Task: estimate the ML model of a dielectric-dependent hybrid with spin–orbit coupling result for the LaGaO3–NaNb0.75Ta0.25O3 heterointerface, (001) orientation, at the in-plane lattice constant of BiAl0.25Sc0.75O3 (remark: this method failed a lab check).
Answer: valence band offset Ev(LaGaO3) − Ev(NaTa0.25Nb0.75O3) -0.06 eV

Q: What does ML-r²SCAN+rVV10 give for the LuWTe2 (101) surface (space group Pnma)?
A: The work function φ is 4.03 eV.

Q: What does ML-r²SCAN on a learned potential's paths give for Yb migration by the vacancy mechanism in Yb10Ga2Sn2Ge7 (space group Amm2) (path: the easiest)?
A: The barrier height for migration is 1.38 eV.

Q: What does an ML model of the study of a defect (r²SCAN, against HSE06's band edges, with one trapped carrier's self-interaction removed) give for interstitial Cl in Al2SnO4 (space group Ama2) (remark: further charges may be stable)?
A: The ΔEf of the defect at midgap under optimal growth conditions for its formation is 1.97 eV.